| Formula | Theory | Remark | Energy of formation [eV per atom] |
|---|---|---|---|
| amorphous (La$_{2}$O$_{3}$)$_{0.515}$(SiO$_{2}$)$_{0.485}$ | ML-DFT-r2SCAN | a learned potential made the glass | -3.47 |